Compound	Space group	Method	Remark	ω_max(Γ) [cm-1]
TiFeW₂O₉	P-1	ML-r2SCAN+U	without LO-TO splitting	942
Sr2CdRhO6	P21/c	ML-DFT (r2SCAN)	without LO-TO splitting	677
SrPbTi₂O₆	Fm-3m	ML-DFT (r2SCAN)	without LO-TO splitting	757
LiMnPO4	Pnma	ML-r2SCAN+U	without LO-TO splitting	1113
Y₃Bi₁₁Te₃S₁₈	R-3m	ML-r2SCAN+U+rVV10	without LO-TO splitting	300
MgMnTi2O6	C2/c	ML-r2SCAN+U	without LO-TO splitting	793
Pb16PtZr12Ti3O48	Pnma	ML-DFT (r2SCAN)	without LO-TO splitting	810
Ca₅P₈	C2/m	ML-r2SCAN+rVV10	without LO-TO splitting	470
CrGeSbO6	P42nm	ML-r2SCAN+U	without LO-TO splitting	818
PrSb₃S₆	P2₁/m	ML-r2SCAN+rVV10	without LO-TO splitting	339
FeB₂O₄	P-1	ML-r2SCAN+U	without LO-TO splitting	1125
Rb₆TiTl₂H₄Se₄	P2₁/m	ML-r2SCAN+rVV10	without LO-TO splitting	1660
MnSb₂Se₄	Fd-3m	ML-DFT (r2SCAN)	without LO-TO splitting	211
SnH₆S₂Cl₆	P2₁3	ML-r2SCAN+rVV10	without LO-TO splitting	2434
Rb2Hf3Bi2S5O5	P1	ML-r2SCAN+rVV10	without LO-TO splitting	707
KMgVO₄	P2₁	ML-DFT (r2SCAN)	without LO-TO splitting	940
Be₂Zn₃S₅	C2	ML-r2SCANh	without LO-TO splitting	573
Rb₂TiSe₃	Cmce	ML-hybrid DFT (HSE06)	without LO-TO splitting	393
Ca2Y4Mg3Sc6Se20	Fd-3m	ML-DFT (r2SCAN)	without LO-TO splitting	306
CaMn₄Si₅O₁₅	P-1	ML-r2SCAN+U	without LO-TO splitting	1090
K3SbS3	P-62m	ML-r2SCAN+rVV10	without LO-TO splitting	351
LiNiIO₆	R-3	ML-DFT (r2SCAN)	without LO-TO splitting	738
Mg2C	Fm-3m	ML-DFT (r2SCAN)	without LO-TO splitting	405
AuGe₂	Fm-3m	ML-DFT (r2SCAN)	without LO-TO splitting	151